Read every value below as a machine-learned estimate of what the stated method would give, not as a calculation or measurement. Some random noise has been added.

The surrogate r2SCAN meta-GGA value of the dopant segregation energy (positive if the dopant prefers the semiconductor interior to every interface site) for V₃Ge on Si(100) with a single S atom replacing Si at the interface (remark: an idealized interface) is about -2.2 eV.
Method: surrogate r2SCAN meta-GGA; property: segregation energy per atom (most stable interface position minus a position inside the semiconductor); structure: the Ti_i defect at the interface of YZn on Si(110) (remark: an idealized interface); value: -1.9 eV.
For reference, the surrogate r2SCAN meta-GGA interfacial segregation energy for the B_Ge substitutional defect at the interface of Ti₅Si₃ (Mn5Si3 type) on Ge(100) (remark: an idealized interface) is about -0.9 eV.
Property: segregation energy (final minus initial energy as the dopant leaves the semiconductor interior for the best interface site); system: the Cr_i defect at the Er₃Si₅ (AlB2 type with ordered vacancies)/Ge(110) interface (remark: an idealized interface); surrogate r2SCAN meta-GGA value: -2.80 eV.
For the interfacial segregation energy (energy at the preferred interface site, taking the semiconductor interior as zero) of the Mo₃Ge/SiGe(110) heterointerface hosting In occupying one Si site (remark: an idealized interface), surrogate r2SCAN meta-GGA yields about -0.7 eV.
At the surrogate r2SCAN meta-GGA level, the best-site segregation energy (interface minus semiconductor interior) for a single N interstitial at the Si(100) face beneath a layer of WC (WC type) (remark: an idealized interface) is about -1.85 eV.
System: the Ga-on-Si substitution where Sn meets Si(100) (remark: an idealized interface); functional: surrogate r2SCAN meta-GGA; solute segregation energy (energy with the dopant at its preferred interface site less that with it in the semiconductor): -0.6 eV.
Here the segregation energy (energy change on moving the dopant from inside the semiconductor to its most stable interface site) for the NbB (relaxed from COD 1511254)/Si(111) interface with substitutional Te on the Si site (remark: an idealized interface) is given by surrogate r2SCAN meta-GGA as -1.8 eV.
Applied to Se on a host lattice site at the interface of Sc on Ge(110) (remark: an idealized interface), surrogate r2SCAN meta-GGA gives the bulk-to-interface transfer energy (dopant energy at the best interface site minus that in the semiconductor) as -3.36 eV.
Using surrogate r2SCAN meta-GGA, we find that the segregation energy (best interface site versus semiconductor bulk, negative values favour pile-up) for Al on the Si sublattice at the interface of Si(110) with an overlayer of Nb₃Rh (remark: an idealized interface) is -1.2 eV.
Surrogate r2SCAN meta-GGA interfacial segregation energy for an extra Cu atom between lattice sites located at the Ge(100)/amorphous La₀.₆Al₀.₄O₁.₅ boundary (remark: an idealized interface; a learned potential made the glass): -1.1 eV.
What does surrogate r2SCAN meta-GGA give for the minimum segregation energy (interface minus semiconductor interior, at the most favourable site) of interstitial Ni sitting between the Al film and the Ge(100) surface (remark: an idealized interface)? -2.2 eV.
The surrogate r2SCAN meta-GGA data give the segregation energy (final minus initial energy as the dopant leaves the semiconductor interior for the best interface site) for Zr at an interstitial site at the Si(100) face beneath a layer of YPb₂ (relaxed from COD 1523371) (remark: an idealized interface) as -1.6 eV.
This section concerns the Pt interstitial at the interface of LaGa₂ on Si(100) (remark: an idealized interface), whose bulk-to-interface transfer energy (dopant energy at the best interface site minus that in the semiconductor) in surrogate r2SCAN meta-GGA is about -3.0 eV.
Here the dopant segregation energy for the Au/Si(111) heterointerface hosting a substitutional Se atom (remark: an idealized interface) is given by surrogate r2SCAN meta-GGA as -1.72 eV.
For an interface between amorphous HfTiO₄ and Si(100) containing the Ni_i defect (remark: an idealized interface; a learned potential made the glass), the segregation energy per atom (most stable interface position minus a position inside the semiconductor) at the surrogate r2SCAN meta-GGA level of theory is about -0.4 eV.
The surrogate r2SCAN meta-GGA segregation energy for the B-on-Ge substitution placed at the Au (fcc)-on-Ge(100) interface (remark: an idealized interface) is about 0.2 eV.
The value we adopt for the surrogate r2SCAN meta-GGA interfacial segregation energy of an interface between HfRh₃ (relaxed from COD 1537856) and Si(110) containing Ga occupying one Si site (remark: an idealized interface) is -1.8 eV.
